1. orthorhombic SSiTiZn₂ (space group Amm2): ML-r²SCAN minimum plasma frequency 1.7 eV
2. Zn$_3$CoTaN$_4$ (space group P$\bar{4}$2m): ML-r²SCAN minimum plasma frequency 0.3 eV
3. RhCr$_2$Ge (space group Ama2): ML-r²SCAN minimum plasma frequency 1.8 eV
4. Gd$_3$TaSn$_6$Mo$_{10}$Ir$_9$ (space group P$\bar{6}$m2): ML-r²SCAN minimum plasma frequency 1.7 eV
5. NiZn$_6$Au (space group P4/mmm): ML-r²SCAN minimum plasma frequency 7.3 eV
6. Zr6MoAg (space group I4/mmm): ML-r²SCAN minimum plasma frequency 2.9 eV
7. MgYPt$_2$ (space group Amm2): ML-r²SCAN minimum plasma frequency 3.8 eV
8. Ti$_2$NiIrRh$_2$Ga$_2$ (space group P$\bar{4}$m2): ML-r²SCAN minimum plasma frequency 3.0 eV
9. Sc3MgZn4 (space group R-3m): ML-r²SCAN minimum plasma frequency 3.7 eV
10. Rh$_3$CuGa$_6$ (space group P2$_1$/m): ML-r²SCAN minimum plasma frequency 2.6 eV
11. orthorhombic AlBi₈AsPd₆Se₈ (space group Immm, #71): ML-r²SCAN+rVV10 minimum plasma frequency 2.2 eV
12. Sc$_5$Ir$_3$ (space group P6$_3$/mcm): ML-r²SCAN minimum plasma frequency 2.0 eV
13. Mg$_5$Ga$_2$In$_4$ (space group Pbam): ML-r²SCAN minimum plasma frequency 5.4 eV
14. AuRu$_2$Rh$_2$ (space group C2/c): ML-r²SCAN minimum plasma frequency 3.2 eV
15. La$_2$AuC (space group Pnma): ML-r²SCAN+rVV10 minimum plasma frequency 1.7 eV
16. SrCa$_2$LaSn$_3$Te$_{19}$ (space group P2/m): ML-r²SCAN+rVV10 minimum plasma frequency 1.0 eV